{"formula": "KCuHfSe2S", "sg": "P-4", "case": "calculated at 300 K", "xc": "ML-DFT-r2SCAN", "κ_lat without phonon-isotope scattering [W m-1 K-1]": 1.1}